Surrogate-model predictions

{"compound": "Mo₅Si₃(110) (I4/mcm) grown on ScAlN₂(110) (Pmc2₁) [wurtzite (10-10)]", "method": "surrogate r2SCAN+rVV10", "remark": "this method failed a lab check: work of separation", "interfacial work of separation [J m-2]": 2.3}
{"compound": "NdMg₂(111) (Fd3̄m) grown on Pt(111) (Fm3̄m)", "method": "surrogate r2SCAN+rVV10", "interfacial work of separation [J m-2]": 4.3}
{"compound": "Ag₂O₃(110) (Fdd2) grown on Bi₂O₃(101̄) (P2₁/c)", "method": "surrogate r2SCAN+rVV10", "interfacial work of separation [J m-2]": 1.2}
{"compound": "ZnAl₂O₄(110) (Fd3̄m) grown on AlInP₂(112) (P4̄m2) [zincblende (110)]", "method": "surrogate r2SCAN+rVV10", "interfacial work of separation [J m-2]": 1.5}
{"compound": "HfRu(110) (Pm3̄m) grown on CaMg₂As₂(101̄1) (P3̄m1)", "method": "surrogate r2SCAN+rVV10", "remark": "this method failed a lab check: work of separation", "interfacial work of separation [J m-2]": 1.4}
{"compound": "Fm-3m Ni(111) on P63/mmc SrAgP(0001)", "method": "surrogate r2SCAN+rVV10", "remark": "this method failed a lab check: work of separation", "interfacial work of separation [J m-2]": 2.3}
{"compound": "PtCoO₂(011̄2) (R3̄m) grown on MgB₇(010) (Imma)", "method": "surrogate r2SCAN+rVV10", "remark": "this method failed a lab check: work of separation", "interfacial work of separation [J m-2]": 2.5}
{"compound": "PtSi(100) (Pnma) grown on Ba₂BiSbO₆(101̄1) (R3̄)", "method": "surrogate r2SCAN+rVV10", "remark": "this method failed a lab check: work of separation", "interfacial work of separation [J m-2]": 1.7}
{"compound": "OsSi(110) (P2₁3) grown on As₂S₃(010) (P2₁/c)", "method": "surrogate r2SCAN+rVV10", "interfacial work of separation [J m-2]": 1}
{"compound": "TaB(010) (Cmcm) grown on Al₂O₃(100) (C2/m)", "method": "surrogate r2SCAN+rVV10", "remark": "this method failed a lab check: work of separation", "interfacial work of separation [J m-2]": 1.3}
{"compound": "P4mm PbTiO3(100) on R-3m RbHoSe2(11-20)", "method": "surrogate r2SCAN+rVV10", "interfacial work of separation [J m-2]": 0.9}
{"compound": "PtGe(101) (Pnma) grown on Be(101̄1) (P6₃/mmc)", "method": "surrogate r2SCAN+rVV10", "interfacial work of separation [J m-2]": 3}
{"compound": "Re(0001) (P6₃/mmc) grown on HfSe₂(0001) (P3̄m1)", "method": "surrogate r2SCAN+rVV10", "remark": "this method failed a lab check: work of separation", "interfacial work of separation [J m-2]": 1.1}
{"compound": "NdHg(111) (Pm3̄m) grown on TaSi₂(0001) (P6₄22)", "method": "surrogate r2SCAN+rVV10", "interfacial work of separation [J m-2]": 2.5}
{"compound": "I41/a CaZnF4(001) on Pa-3 FeS2(100)", "method": "surrogate r2SCAN+rVV10", "interfacial work of separation [J m-2]": 1.2}
{"compound": "Os(0001) on N-ended TaN(11−21) (ε-TaN structure)", "method": "surrogate r2SCAN+rVV10", "remark": "this method has passed no lab check, and failed one on pairs that react", "interfacial work of separation [J m-2]": 3.2}